Estimates, from a fitted model

Columns: ML-estimated lattice constant [Å]; ML-estimated volume per atom [Å³]; ML-estimated bulk modulus [GPa]; ML-estimated thermal conductivity k [W/(cm K)]
Co1.38Mn1.62Ga [F-43m] = 5.868 12.5 142 0.09
K$_3$Te$_8$Mo [#121] = 9.50 35 17.8 0.0079
YbCuSb [P63mc] = 4.476 22 65 0.025
CdFeO2 [R-3m] = 3.302 11.9 142 0.055
Ti5Cu4Si4 [I4/m] = 7.17 14.1 150 0.09
Zn$_{0.05}$Pd$_{0.95}$CrO$_2$ [#166] = 2.987 11.1 183 0.76
Cr$_{0.84}$V$_{2.16}$B [#223] = 5.672 10.9 237 0.32
NaHf2As3O12 [R-3c] = 9.13 15.1 81 0.039
LiAl0.9Zn0.1 [Fd-3m] = 8.11 16.0 47.9 0.28
MnLa$_2$S$_4$ [#227] = 10.81 24 68 0.017
Ir$_2$Sn$_9$Pd [#191] = 7.68 22 100 0.12
AgSbSe3 [R-3] = 7.01 25 40.1 0.0051
Hf$_{0.56}$Mo$_{0.44}$ [#229] = 5.115 18.8 152 0.21
HfAs$_2$ [#164] = 4.018 18.7 125 0.047
FeW$_2$Si$_2$ [#127] = 7.23 13.2 260 0.10
YFe0.9Pd1.1Si2 [I4/mmm] = 4.055 16.1 133 0.16
Er$_3$Mg$_{0.5}$Ge$_{0.08}$Si$_{0.92}$S$_7$ [#173] = 9.89 20 76 0.011
pyrochlore Pt$_2$Ho$_2$O$_7$ = 9.94 11.9 221 0.056
SeTl6O12 [R-3] = 9.79 13.7 120 0.023
Li$_{1.2}$As$_{0.3}$Se$_{1.8}$ [#225] = 8.38 22 25.6 0.011
EuNiAsF [P4/nmm] = 3.925 17.0 73 0.037
NiLiCl$_3$ [#194] = 5.464 19.6 25.5 0.019
Ag$_2$MgGeS$_4$ [#121] = 5.640 22 59 0.0072
Li$_{0.03}$Ca$_{0.97}$O [#225] = 5.167 13.8 112 0.17
CdMgSi [#189] = 6.76 21 61 0.037
NaMnBi2 [I4/mmm] = 4.242 27 30.0 0.10
SrGe$_4$Ir$_2$ [#130] = 9.23 19.0 122 0.051
YFe$_{0.7}$Ni$_{1.3}$Si$_2$ [#139] = 3.917 15.1 131 0.23
Zn$_4$Eu$_8$Sr$_5$O$_{21}$ [#87] = 7.56 13.9 121 0.030
K4CdF6 [R-3c] = 9.27 17.8 32.2 0.017
Os$_3$Ca [#221] = 4.408 16.7 206 0.16
hexagonal TmGe6Ni6 [P6/mmm] = 5.882 13.8 150 0.16